# Machine-learning estimates (not calculations)

amorphous 66.7P2O5–33.3ZnO (mol%); ML-r2SCAN+rVV10 (remark: a learned potential made the glass); formation energy: -2.2 eV/atom
a-As8Te60Se32; ML-r2SCAN+rVV10 (remark: a learned potential made the glass); formation energy: 0.1 eV/atom
amorphous Si48H52 at 2.090 g/cm³; ML-r2SCAN+rVV10 (remark: a learned potential made the glass); formation energy: 0.2 eV/atom
Mo50Fe10B28Ta12 amorphous alloy; ML-r2SCAN meta-GGA (remark: a learned potential made the glass); formation energy: 0.0 eV/atom